Estimates for ideal, clean interfaces

| Compound | Functional | Remark | Result |
|---|---|---|---|
| tetragonal MoSi2(101) on tetragonal TaAs(101) | estimated r2SCAN+rVV10 | - | separation work 2.74 J m⁻² |
| P63/mmc Ti2InN(0001) on P63/mmc Na3As(0001) | estimated r2SCAN+rVV10 | this method failed a lab check: work of separation | separation work 1.21 J m⁻² |
| cubic HfC(100) on tetragonal V3B2(201) | estimated r2SCAN+rVV10 | - | separation work 3.58 J m⁻² |
| R-3m PdCoO2(01-15) on P42/mnm RuO2(101) | estimated r2SCAN+rVV10 | - | separation work 1.83 J m⁻² |
| tetragonal TiAl(110) on trigonal Ti2O(01-11) | estimated r2SCAN+rVV10 | - | separation work 3.16 J m⁻² |
| Ti(0001) on SiO2(001) (α-cristobalite structure) | estimated r2SCAN+rVV10 | this method failed a lab check: a work of adhesion's change between two substrates | ideal work of separation (W_sep) 3.41 J m⁻² |
| 4H SiC(11-20) on Cmcm Ta3N5(110) | estimated r2SCAN+rVV10 | - | separation work 2.12 J m⁻² |
| cubic HfW2(111) on cubic SrN2O6(111) | estimated r2SCAN+rVV10 | this method failed a lab check: work of separation | separation work 5.19 J m⁻² |